Estimates for ideal, clean interfaces

ML-r2SCAN+rVV10 gives bcc W(111) on cubic TaN(100) a work of separation of 4.1 J/m².

ML-r2SCAN+rVV10 predicts that cubic LaSb(100) on hexagonal Zn(10-10) has a work of separation of 1.1 J/m².